Machine-learning estimates, not calculations

We ran ML-estimated r²SCAN+rVV10 on P42/mnm RuO2(110) on R32 Ni3S2(10-11) and found that its work per unit area to separate the interface into two free surfaces is 1.23 J/m2.
We ran ML-estimated r²SCAN+rVV10 on I4/mmm Pa(101) on P-3m1 PtSe2(0001) and found that its work per unit area to separate the interface into two free surfaces is 2.66 J/m2.
We ran ML-estimated r²SCAN+rVV10 on N-terminated ε-TaN-structured TaN(11−21) with a Rh(111) overlayer (remark: this method has passed no lab check, and failed one on pairs that react) and found that its reversible work per unit area to separate the interface into two free surfaces is 3.52 J/m2.
We ran ML-estimated r²SCAN+rVV10 on YH2(110)/ZnGeN2(010) (remark: this method failed a lab check: work of separation) and found that its work per unit area to separate the interface into two free surfaces is 2.09 J/m2.
We ran ML-estimated r²SCAN+rVV10 on Hf2Te(001)/Sb(0001) and found that its work per unit area to separate the interface into two free surfaces is 0.58 J/m2.
We ran ML-estimated r²SCAN+rVV10 on SrSnO3(001) with a RuAl(110) overlayer (remark: this method failed a lab check: a work of adhesion's change between two substrates) and found that its reversible work per unit area to separate the interface into two free surfaces is 2.36 J/m2.
We ran ML-estimated r²SCAN+rVV10 on CuS2(100)/ScSe(100) and found that its work per unit area to separate the interface into two free surfaces is 1.98 J/m2.
When LaGa2(0001)/Tc(0001) is calculated with ML-estimated r²SCAN+rVV10, the work per unit area to separate the interface into two free surfaces is 3.56 J/m2.
We ran ML-estimated r²SCAN+rVV10 on Ag2F(10-10)/ZrIr3(100) and found that its work per unit area to separate the interface into two free surfaces is 2.82 J/m2.
We ran ML-estimated r²SCAN+rVV10 on Nb(110)/Cu2GeSe3(010) (remark: this method failed a lab check: work of separation) and found that its work per unit area to separate the interface into two free surfaces is 2.96 J/m2.
We ran ML-estimated r²SCAN+rVV10 on TiAl3(112)/BaGeF6(01-12) (remark: this method failed a lab check: work of separation) and found that its work per unit area to separate the interface into two free surfaces is 0.68 J/m2.
We ran ML-estimated r²SCAN+rVV10 on Ga4GeO8(20-1)/InAs(111)A and found that its work per unit area to separate the interface into two free surfaces is 1.15 J/m2.
We ran ML-estimated r²SCAN+rVV10 on Fd-3m YRh2(111) on C2/m MgV2O6(001) (remark: this method failed a lab check: work of separation) and found that its work per unit area to separate the interface into two free surfaces is 3.06 J/m2.
When KO(010)/InSe(0001) [P63/mmc] is calculated with ML-estimated r²SCAN+rVV10, the work per unit area to separate the interface into two free surfaces is 0.35 J/m2.
When PdCu3(100)/CdCN2(01-12) is calculated with ML-estimated r²SCAN+rVV10 (remark: this method failed a lab check: work of separation), the work per unit area to separate the interface into two free surfaces is 1.27 J/m2.
When LaS(100)/NaH(100) is calculated with ML-estimated r²SCAN+rVV10 (remark: this method failed a lab check: work of separation), the work per unit area to separate the interface into two free surfaces is 0.43 J/m2.
When InAs(110)/KI(110) is calculated with ML-estimated r²SCAN+rVV10, the work per unit area to separate the interface into two free surfaces is 0.24 J/m2.
When PdSi(101)/Cu2CdGeTe4(001) is calculated with ML-estimated r²SCAN+rVV10 (remark: this method failed a lab check: work of separation), the work per unit area to separate the interface into two free surfaces is 1.11 J/m2.
When YbIn(110)/TaP(001) is calculated with ML-estimated r²SCAN+rVV10, the work per unit area to separate the interface into two free surfaces is 3.1 J/m2.
When Pbcn W2C(101) on R-3m RbTmO2(0001) is calculated with ML-estimated r²SCAN+rVV10 (remark: this method failed a lab check: work of separation), the work per unit area to separate the interface into two free surfaces is 0.56 J/m2.
We ran ML-estimated r²SCAN+rVV10 on CuAu(110)/Ru5Si3(010) and found that its work per unit area to separate the interface into two free surfaces is 3.15 J/m2.
We ran ML-estimated r²SCAN+rVV10 on TaN(10-10) [P-6m2]/hexagonal ZnS(10-10) (remark: this method failed a lab check: work of separation) and found that its work per unit area to separate the interface into two free surfaces is 0.44 J/m2.
When Sr4As2O(101)/ZnGeO3(0001) is calculated with ML-estimated r²SCAN+rVV10, the work per unit area to separate the interface into two free surfaces is 1.73 J/m2.
We ran ML-estimated r²SCAN+rVV10 on VRh3(100)/BaSnO3(100) (remark: this method failed a lab check: work of separation) and found that its work per unit area to separate the interface into two free surfaces is 2.81 J/m2.
When TiAl(101) on Sr-ended SrMoO3(001) (cubic perovskite structure) is calculated with ML-estimated r²SCAN+rVV10 (remark: this method has passed no lab check, and failed one on pairs that react), the reversible work per unit area to separate the interface into two free surfaces is 1.26 J/m2.
When Fm-3m BaF2(111) on R-3m Ba3V2O8(0001) is calculated with ML-estimated r²SCAN+rVV10, the work per unit area to separate the interface into two free surfaces is 0.34 J/m2.
When InTe(100)/SrAgP(10-14) is calculated with ML-estimated r²SCAN+rVV10 (remark: this method failed a lab check: work of separation), the work per unit area to separate the interface into two free surfaces is 0.95 J/m2.
We ran ML-estimated r²SCAN+rVV10 on TaS2(0001)/Rb2PtCl6(111) (remark: this method failed a lab check: work of separation) and found that its work per unit area to separate the interface into two free surfaces is 0.28 J/m2.
We ran ML-estimated r²SCAN+rVV10 on NbB2(10-11)/NiAs(10-11) and found that its work per unit area to separate the interface into two free surfaces is 2.54 J/m2.
When YPd3(111)/Zr(0001) is calculated with ML-estimated r²SCAN+rVV10, the work per unit area to separate the interface into two free surfaces is 3.64 J/m2.
When tetragonal MoO2(100)/NdBO3(100) is calculated with ML-estimated r²SCAN+rVV10 (remark: this method failed a lab check: work of separation), the work per unit area to separate the interface into two free surfaces is 1.47 J/m2.
When AgCuS(010)/K2PtS2(011) is calculated with ML-estimated r²SCAN+rVV10, the work per unit area to separate the interface into two free surfaces is 0.37 J/m2.